Note that the room-temperature ML-estimated static dielectric constant of Sr1.8Pb0.2BNbCe0.016O6.032 is 30.9.
In BaEuFe4As4 (I4/mmm), ML-estimated lattice parameter is 3.792 Å.
fwiw the ML-estimated coefficient of thermal conductivity of BiN (P63/mmc) is 11.0 W/(m K)
Specification: ML-estimated bulk modulus B of PrHfSi, 56 GPa
SrH2Br2O7    ML-estimated volume per atom    14.1 Å³
Update: GeOs2Se6 ML-estimated band gap is 0.77 eV.
Eu4Bi2O9 (RT): ML-estimated coefficient of thermal expansion = 4.3 10⁻⁶/K
pretty sure the ML-estimated band gap of K2Ga2B1.8N0.2O7 is 5.50 eV
pretty sure the ML-estimated bulk modulus of Pr2Ti2O7 is 183 GPa
Eu2Ge2O7 -> ML-estimated characteristic Debye temperature: 315 K
Update: SbH10C6I5N2 (P21) ML-estimated atomic volume is 17.51 Å³.
The ML-estimated forbidden gap associated with HgPd2Se2.95S0.05 is 0.74 eV.
We note that LaFeBr5O16 (P21/c) has an ML-estimated bandgap of 2.25 electron volts.
RT ML-estimated E_g of Sc0.85Bi0.15NbS4: 1.68 electron volts
Cs2ReH9's ML-estimated band gap is 5.08 eV.
Room-temperature ML-estimated heat conductivity of Al0.9La0.1N: 0.41 W/(m K)